amorphous La63Si29Al8 oxide
functional: ML-r²SCAN+rVV10
remark: a learned potential made the glass
ρ: 5.21 g cm⁻³

amorphous P22Te67Se11
functional: ML-r²SCAN+rVV10
remark: a learned potential made the glass
ρ: 5.10 g cm⁻³

amorphous Co₆₇Hf₂₃Si₁₀ alloy
functional: ML-r²SCAN
remark: a learned potential made the glass
ρ: 10.60 g cm⁻³

amorphous 26.9Al₂O₃-46.2SiO₂-23.1Y₂O₃-3.8B₂O₃ (mol%)
functional: ML-r²SCAN+rVV10
remark: a learned potential made the glass
ρ: 3.55 g cm⁻³

amorphous 36.6Al₂O₃-47.3SiO₂-16P₂O₅ (mol%)
functional: ML-r²SCAN+rVV10
remark: a learned potential made the glass
ρ: 2.52 g cm⁻³

amorphous 57Ta₂O₅-43Nb₂O₅ (mol%)
functional: ML-r²SCAN+rVV10
remark: a learned potential made the glass
ρ: 5.95 g cm⁻³

amorphous 42.1ZnO-17In₂O₃-29.2ZrO₂-11.7GeO₂ (mol%)
functional: ML-r²SCAN+rVV10
remark: a learned potential made the glass
ρ: 5.82 g cm⁻³

a-Sb₂₉As₁₅S₄₉Zr₇
functional: ML-r²SCAN+rVV10
remark: a learned potential made the glass
ρ: 4.17 g cm⁻³

amorphous 47.1Ta₂O₅-52.9ZrO₂ (mol%)
functional: ML-r²SCAN+rVV10
remark: a learned potential made the glass
ρ: 7.01 g cm⁻³

amorphous 86Ga₂O₃-14Nb₂O₅ (mol%)
functional: ML-r²SCAN+rVV10
remark: a learned potential made the glass
ρ: 5.08 g cm⁻³

amorphous 48.8In₂O₃-40GeO₂-11.2B₂O₃ (mol%)
functional: ML-r²SCAN+rVV10
remark: a learned potential made the glass
ρ: 5.78 g cm⁻³

amorphous 49SnO₂-44MgO-7ZnO (mol%)
functional: ML-r²SCAN+rVV10
remark: a learned potential made the glass
ρ: 5.38 g cm⁻³

amorphous 35.1Ta₂O₅-40.5PbO-24.3TiO₂ (mol%)
functional: ML-r²SCAN+rVV10
remark: a learned potential made the glass
ρ: 7.40 g cm⁻³

a-Si₀.₅₇Zr₀.₂₅Ca₀.₁₈O₁.₃₂₄N₀.₃₃₁
functional: ML-r²SCAN+rVV10
remark: a learned potential made the glass
ρ: 3.39 g cm⁻³

amorphous Hf56Si29Na15 oxide
functional: ML-r²SCAN+rVV10
remark: a learned potential made the glass
ρ: 6.45 g cm⁻³

a-Ba₈Te₅₄Se₃₈
functional: ML-r²SCAN+rVV10
remark: a learned potential made the glass
ρ: 5.34 g cm⁻³